Estimated by a model fitted to DFT

- bixbyite indium(III) oxide, Cu interstitial adjacent to a La substitutional on In: surrogate hybrid DFT (HSE06) binding energy of the complex (neutral pair from neutral constituents, positive if bound) 0.22 eV
- monoclinic HfO2 (P21/c), Sn on Hf's site next to interstitial K: estimated hybrid DFT (HSE06) binding energy of the complex (Sn(Hf)× + Kᵢ• -> (Sn(Hf)–Kᵢ)•, positive if bound) 0.22 eV
- HfSiO4 (I41/amd), K on Si's site next to Na on Hf's site: estimated hybrid DFT (HSE06) binding energy of the complex (K(Si)• + Na(Hf)′ -> (K(Si)–Na(Hf))×, positive if bound) 2.91 eV
- β-silicon nitride (#176), Nb substitutional on Si adjacent to an Al substitutional on Si: surrogate hybrid DFT (HSE06) (remark: shallow levels aren't counted) charge-state transition level (0/-1) referenced to the VBM 3.79 eV
- zinc(II) oxide (#186), diffusion of interstitial He, wurtzite, +2 charge state: ML-hybrid DFT (HSE06) migration barrier 1.13 eV
- monoclinic ZrO2 (P21/c), W on Zr's site next to interstitial Mn: estimated hybrid DFT (HSE06) binding energy of the complex (EF at midgap, positive if bound) 0.01 eV
- HZO (#7), Zr vacancy adjacent to a Na substitutional on Zr, ordered alloy: ML-estimated hybrid DFT (HSE06) binding energy of the complex (EF at the CBM, positive if bound) -1.27 eV
- tetragonal rutile stannic oxide, Co interstitial adjacent to a Mn substitutional on Sn: surrogate hybrid DFT (HSE06) binding energy of the complex (neutral pair from neutral constituents, positive if bound) 1.46 eV